Estimates, from a fitted model

For each compound: ML-estimated bulk modulus K [GPa]; ML-estimated formation enthalpy [eV/atom]; ML-estimated thermal conductivity [W/(m K)]; ML-estimated Debye temperature [kelvin]
Ho2GeO5: 102 -3.28 3.5 380
K2Bi4O7: 29.1 -1.41 1.6 200
HfPt2: 209 -1.07 16 240
Zr4Co4Si7: 168 -0.83 9 550
Sc3Ga2N: 117 -1.15 22 470
Ge2Rh2Se7: 43.9 -0.44 3.9 220
Zr2Al0.1Sn0.9C: 143 -0.89 25 420
Ta0.076Nb0.004Al0.88Ni3.04: 182 -0.40 21 460
TaSb: 138 -0.24 10 300
NiIrO3: 206 -1.03 8 390
AgCdN2: 91 0.48 5.4 260
Ti5OF4: 121 -2.39 3.7 470
Fe(IrO2)2 (Fd-3m, No. 227): 196 -1.01 9 330
V2FeH6NO8: 45.6 -1.46 1.6 410
Ga4SiC4: 155 0.07 10 590
Al3O2 (Ia-3, No. 206): 136 -2.17 6.7 680
Zn0.49Mn0.51Se: 56 -0.84 3.9 230
F1.92Cl0.08: 6.2 -0.33 1.6 160
Cs2PtIn2 (Cmcm, No. 63): 19.7 -0.40 4.4 120
Sc0.2Mn0.8As0.968: 74 -0.54 4.9 330
PdAsSb: 117 -0.38 7.3 280
LuCaPtH6: 64 -0.61 3.2 330
V2Co2S7: 55 -0.75 3.7 350
Zn0.84Be0.16Te (F-43m, No. 216): 53 -0.58 5.1 230
Mn(BrO3)2: 21.5 -0.43 2.3 250
Cr2PbO4: 135 -2.00 3.4 350
NdFe1.15P10.85: 84 -0.46 3.4 490
Cc Cs2GeS3O12: 26.2 -1.82 1.4 280
ZnYO2: 120 -2.87 4.8 390
V3N: 232 -0.73 22 560
SrAl2(GeO4)2: 79 -2.81 2.7 430
Mo5NiO2: 277 -0.62 10 400